At the ML-r2SCAN+rVV10 level, Bi2O2Te (R3m) (at 300 K) shows a lattice thermal conductivity κ_pure of isotopically pure material of 1.56 W/m-K.
At the ML-r2SCAN level, a lanthanum tristannide contact to gallium nitride (000-1) shows an interface energy of 0.92 J/m².
According to ML-r2SCAN+rVV10 with HSE06 band edges, hexagonal Zr2InN(0001) on a sulfur(10-10) [P3121] substrate (remark: this method failed a lab check) has an electron barrier height of 1.48 eV.
According to ML-r2SCAN+rVV10, the zirconium oxide Zr2O (P21/m, monoclinic) has an estimated energy band gap of 0.00 eV.